A fitted model's guesses for known or invented materials (not simulated directly):

cesium iron telluride (CsFe4Te4) in Cmmm, (101) surface plane by ML-r²SCAN+rVV10 → ionization potential 4.20 eV
calcium titanium oxide (CaTi2O5) in Cmmm, (110) surface plane by ML-DFT (r2SCAN) → ionization potential 6.28 eV
TiTe2O8 (010) surface in P2/c by ML-DFT (r2SCAN) → ionization potential 8.47 eV
bismuth yttrium oxide (Bi2Y4O9) in Pbam, (010) surface plane by ML-r²SCAN+rVV10 → ionization potential 5.19 eV
radium indium selenide (RaIn4Se7) in Pc, (13-2) surface plane by ML-DFT (r2SCAN) → ionization potential 5.50 eV
TlHgPS4 (11-1) surface in P1 by ML-DFT (r2SCAN) → ionization potential 5.92 eV
Rb2Sc2As2O (001) surface in C2/m by ML-r²SCAN+rVV10 → ionization potential 2.20 eV
BaSrV4N8 in P-31m, (0001) surface by ML-DFT (r2SCAN) → ionization potential 3.67 eV
Pb5MnSb2O11 (111) surface in Cmcm by ML-r²SCAN+U+rVV10 → ionization potential 4.43 eV
Th2Mg2Ga16As3N17 (113) surface in Fmm2 by ML-DFT (r2SCAN) → ionization potential 4.68 eV
mercury beryllium indium iodide (HgBe2In2I6) in P-1, (010) surface plane by ML-DFT (r2SCAN) → ionization potential 5.65 eV
lithium beryllium oxide (Li2Be2O3) in C2/c, (44-1) surface plane by ML-DFT (r2SCAN) → ionization potential 5.35 eV
titanium vanadium oxide (Ti2VO4) in C2/m, (201) surface plane by ML-r²SCAN+U → ionization potential 3.58 eV
Tl3Al3Se2S4 (001) surface in C2/m by ML-DFT (r2SCAN) → ionization potential 5.14 eV
Pb2Fe2Ti2O9 in Pbcn, (001) surface by ML-r²SCAN+U → ionization potential 5.07 eV
SnGeO3 in R-3, (0001) surface by ML-r²SCAN+rVV10 → ionization potential 5.31 eV